Calculated results with some random noise added

{"compound": "monoclinic HfO2", "system": "extra, interstitial N atom beside Sn at a Hf site", "method": "approximate HSE06", "remark": "N_i can rearrange into a lower defect", "binding energy (positive if they attract) (Sn_Hf(0) + N_i(+2) → Sn_Hf–N_i(+2)) [eV]": 0.38}
{"compound": "4H-SiC", "system": "Si monovacancy and one Ga atom in place of a host Si atom side by side", "method": "approximate HSE06", "remark": "Ga_Si–v_Si(-4) may not be converged; Ga_Si–v_Si can rearrange into a lower defect", "-3/-4 charge-state transition energy above the VBM [eV]": 2.9}